Values estimated by a neural network for real and hypothetical materials (not first-principles results):

[ML-DFT-HSE06] cubic Ba2B12H12 in Fm-3: estimated band gap = 5.94 eV
[ML-r²SCAN+U] rhombohedral NiMoCl6 (nickel molybdenum chloride) in R-3: mean electron effective mass = 4.3 electron masses
[ML-r²SCAN+rVV10] triclinic Ba-Cd-Ag-Bi compound Ba25Cd2Ag3Bi17 in P-1: hole mass = 2.31 m_e
[ML-r²SCAN+rVV10] Li(110) on MgF2(110) (rutile structure) (remark: this method failed a lab check): work of separation = 0.72 J/m²
[ML-r²SCAN+rVV10] ML PtS2 contacted by Ti(10-11): unrelaxed work of separation = 6.59 J/m²
[ML-DFT-r2SCAN] TcIr3 in P63/mmc, (0001) surface: adsorption energy of F by r2SCAN = -0.37 eV
[ML-DFT-r2SCAN] triclinic Sr14Cd3Ag7P9 (strontium cadmium silver phosphide) in P-1: shear modulus = 24.1 GPa
[ML-r²SCAN+rVV10] Fm-3m Li2S(111) on C2/c LuNbO4(22-1) (remark: this method failed a lab check): work of separation = 0.81 J/m²
[ML-r²SCAN+U] tetragonal Tl3MnF7 (thallium manganese fluoride) in P4/mbm, (211) slab: surface energy = 0.25 J/m²
[ML-DFT-r2SCAN] cubic Ba2SrWO6 (barium strontium tungsten oxide) in Fm-3m, temperature: 300: mean lattice thermal conductivity with one isotope of each element at 300 K by the Boltzmann equation in r2SCAN = 1.42 W/(m K)
[ML-r²SCAN on a learned potential's paths] Ba2CoVS6 in C2/m, Ba migration by the interstitial mechanism, charge: 2, path: the easiest: migration barrier = 0.85 eV
[ML-DFT-r2SCAN] monoclinic Rh3Te2 (rhodium telluride) in P21/m: estimated band gap = 0.00 eV
[ML-r²SCAN+rVV10] P21/m HfS3(001) on I4/mmm K2HgO2(001) (remark: this method failed a lab check): work of separation = 0.27 J/m²
[ML-r²SCAN+rVV10] Cmcm CaSO4(100) on F-43m BeS(110), fit 3 (remark: this method failed a lab check): work of separation = 0.41 J/m²
[ML-DFT-r2SCAN] amorphous SiO2/HfO2 with an oxide layer of Tb, at 10.9×10¹⁴ cations/cm² (remark: a learned potential made the glass; this method failed a lab check; the HfO2 is largely crystalline): threshold shift = -0.410 V
[ML-DFT-r2SCAN] tetragonal UGePt16 in I4/mmm: estimated band gap = 0.00 eV